Estimates, from a fitted model

# ML-estimated lattice part of the thermal conductivity [W/m·K]; ML-estimated bulk modulus [GPa]
CoSi₀.₈Ge₀.₂ 6.5, 200
Ag₄CaSb₂ 0.63, 57
P63/mmc Nb2SB0.7C0.3 14.7, 203
GeH3Br 1.92, 8.5
SnNiBa 1.69, 43.9
Rb2Y2Se7 1.44, 31.6
FeTeP₂ 10.8, 86
FeSiBi₂ 3.06, 62
VYSb₃ 2.58, 82
Yb3Cr3InSbAs9 2.30, 87
NiSrCaAs₂ 2.98, 51
Te₀.₇Se₀.₃ 1.27, 19.3
Mg₂YSb₂ 4.50, 46.5
GeSbSe₃ 1.07, 35.5
OReS 37.1, 188
dysprosium(III) selenide 2.15, 71
InOsTm₄ 2.46, 80
Ga₂Sr₅P₆ 1.99, 53
Ni₄PPb 2.65, 144
Sr3InAs3 1.32, 43.1
Ca0.735Ba0.245Fe4Sb12.08 1.59, 89
Li2Sr3Hg2Sb4 0.72, 38.2
Ta0.6885K0.1215CoSb 2.87, 133
CeAsTe 2.70, 65
ZrCo₀.₇₉SbIr₀.₂₁ 10.2, 140
I-42d Cu(NdS2)2 1.45, 76
Sn0.5Pt0.5O2 47.5, 234
AgZnAs 0.99, 75
OsSi₃ 10.7, 188
AgRb₃As₄Se₈ 0.483, 17.6
ZnGeSb₂ 7.3, 57
CoTeP 14.1, 128